Machine-learned estimates follow: all values approximate what the named method would give, and none is a calculation or measurement. Some random noise has been added.

The value we adopt for the surrogate HSE pair stabilization energy (energy saved by combining two neutral defects into a neutral complex) of the Ga_Mo substitutional defect next to the H_Se substitutional defect in MoSe₂ monolayer is 1.2 eV.
We consider a gallium–zinc defect pair (Ga_{Ti}–Zn_{Ti}) in anatase TiO2 (I41/amd), for which the surrogate HSE pairing energy (neutral defects, > 0 is attractive) is 0.0 eV.
Our surrogate HSE estimate of the association energy (neutral defects, positive if bound) for a Ni atom occupying a Si lattice site paired with a P atom occupying a C lattice site (Ni_{Si}–P_{C}) in 4H-SiC (No. 186) is 4.03 eV.
Note that the surrogate HSE association energy (isolated defects minus complex) for neutral defects for the Ru_i-Nb_i associate in cubic carbon (Fd-3m) is 4.2 eV.
The binding energy (positive if they attract) (between neutral defects) obtained with surrogate HSE for As on F's site next to interstitial Zn in CaF2 (Fm-3m) is about 4.5 eV.
Question: For a complex of the Si vacancy and Pt at an interstitial site in hafnon (hafnium orthosilicate), what is the binding energy (positive if they attract) (between neutral defects) in surrogate HSE? Answer: 9.6 eV.
Estimated E_bind (positive = bound) for neutral pair from neutral constituents for the complex formed by a vanadium interstitial defect and a chromium interstitial defect in rutile titanium(IV) oxide (P42/mnm, tetragonal) (surrogate HSE): about 0.4 eV.
With the surrogate HSE functional, the binding energy (positive if they attract) (between neutral defects) for Br on O's site next to Te on O's site in rutile GeO2 (P42/mnm) works out to -0.2 eV.
